K4YEr3Te8 (space group R-3m)
functional: ML-r2SCAN+rVV10
CBM effective mass: 0.49 m_0

Ba3Ga2Nb2S12 (space group Pnma, orthorhombic)
functional: ML-r2SCAN+rVV10
CBM effective mass: 2.31 m_0